Estimates from a network trained on simulations for known or invented materials (not simulated directly)

Calculations on Cu$_{9}$Se$_{4}$O$_{4}$ (P1, No. 1) with ML-r2SCAN yield an estimated band gap of 0.00 eV.